Estimated by a model fitted to DFT

We ran ML-predicted HSE06 on Be on C's site next to Be on C's site in diamond (remark: shallow levels aren't counted) and found that its depth of the +1/0 level below the CBM is 5.1 eV.